# Properties predicted by machine learning for real and hypothetical materials

With ML-r2SCAN+rVV10 shifted to the HSE06 gap, we obtain for CsTlBeBr4 (P21/m) a refractive index at 589 nm of 1.9.
Calculations on Na2SbCeTi4O12 (C2, #5) with ML-r2SCAN+U shifted to the HSE06 gap yield a refractive index at 589 nm of 2.3.
Calculations on Hg9H19La4PSi (P21, #4) with ML-r2SCAN+rVV10 shifted to the HSE06 gap yield a refractive index at 589 nm of 3.5.
With ML-r2SCAN+rVV10 shifted to the HSE06 gap, we obtain for strontium nitrate (P-3m1, #164) a refractive index at 589 nm of 1.7.
With ML-r2SCAN+rVV10 shifted to the HSE06 gap, we obtain for K6YAlS6 (P21/m) a refractive index at 589 nm of 2.0.
With ML-r2SCAN shifted to the HSE06 gap, we obtain for K2Pa3NpO12 (I23, #197) a refractive index at 589 nm of 2.0.
Calculations on CrY2OsO6 (P21/c, #14) with ML-r2SCAN shifted to the HSE06 gap yield a refractive index at 589 nm of 2.6.
With ML-r2SCAN shifted to the HSE06 gap, we obtain for K2BaPbO4 (P2/m, #10) a refractive index at 589 nm of 2.1.
With ML-r2SCAN+rVV10 shifted to the HSE06 gap, we obtain for Cs3Rb2TlBr6 (C2/m, #12) a refractive index at 589 nm of 1.7.
Calculations on CaMnOS (Cmc21, #36) with ML-r2SCAN shifted to the HSE06 gap yield a refractive index at 589 nm of 2.2.
Calculations on Hf4In4PRu7O28 (C2, #5) with ML-r2SCAN+U shifted to the HSE06 gap yield a refractive index at 589 nm of 2.9.
With ML-r2SCAN+rVV10 shifted to the HSE06 gap, we obtain for NaLiK2I4 (I-4) a refractive index at 589 nm of 1.8.
Calculations on Hf3BN5 (Pmmn, #59) with ML-r2SCAN shifted to the HSE06 gap yield a refractive index at 589 nm of 2.9.
Calculations on Sr4NpAs5 (I4, #79) with ML-r2SCAN shifted to the HSE06 gap + spin-orbit coupling yield a refractive index at 589 nm of 3.1.
With ML-r2SCAN shifted to the HSE06 gap, we obtain for Ca3SbSeO8 (P-1, #2) a refractive index at 589 nm of 2.0.
Calculations on HZO (Cmmm, #65) with ML-r2SCAN shifted to the HSE06 gap yield a refractive index at 589 nm of 2.1.
With ML-r2SCAN shifted to the HSE06 gap, we obtain for Hg3ZnS4 (Pmn21) a refractive index at 589 nm of 2.8.
With ML-r2SCAN shifted to the HSE06 gap, we obtain for CsPN2 (C2/c, #15) a refractive index at 589 nm of 1.9.
Calculations on CaEu(OH)2Cl2 (P3m1, #156) with ML-r2SCAN shifted to the HSE06 gap yield a refractive index at 589 nm of 1.8.
With ML-r2SCAN shifted to the HSE06 gap, we obtain for Ba4Al6WO16 (I-43m, #217) a refractive index at 589 nm of 1.7.
Calculations on BaLaCdNbO6 (Cm, #8) with ML-r2SCAN+U shifted to the HSE06 gap yield a refractive index at 589 nm of 2.2.
With ML-r2SCAN+rVV10 shifted to the HSE06 gap, we obtain for Na5AtBr4 (C2/m, #12) a refractive index at 589 nm of 1.8.
With ML-r2SCAN+rVV10 shifted to the HSE06 gap, we obtain for Bi3TeI7 (Pmn21) a refractive index at 589 nm of 3.3.
Calculations on Y6Zr2TiTe6N6 (C2/m, #12) with ML-r2SCAN shifted to the HSE06 gap yield a refractive index at 589 nm of 3.4.
With ML-r2SCAN+rVV10 shifted to the HSE06 gap, we obtain for Ag2PdBr8 (C2/m, #12) a refractive index at 589 nm of 3.2.
Calculations on K2Pt(BrO3)6 (R-3, #148) with ML-r2SCAN shifted to the HSE06 gap yield a refractive index at 589 nm of 2.0.
With ML-r2SCAN+rVV10 shifted to the HSE06 gap, we obtain for Tl2TeSe3 (P-1, #2) a refractive index at 589 nm of 4.5.
Calculations on sodium tetrachlorobismuthate (C2/c, #15) with ML-r2SCAN shifted to the HSE06 gap + spin-orbit coupling yield a refractive index at 589 nm of 2.0.
With ML-r2SCAN shifted to the HSE06 gap, we obtain for NaBa3CaSiS4 (I-42m, #121) a refractive index at 589 nm of 2.5.
With ML-r2SCAN shifted to the HSE06 gap, we obtain for Er(OH)3 (P63/m) a refractive index at 589 nm of 1.8.
With ML-r2SCAN shifted to the HSE06 gap, we obtain for lanthanum stannate (P3, #143) a refractive index at 589 nm of 2.0.
With ML-r2SCAN shifted to the HSE06 gap, we obtain for Nd3GdAl4O12 (Pm) a refractive index at 589 nm of 2.0.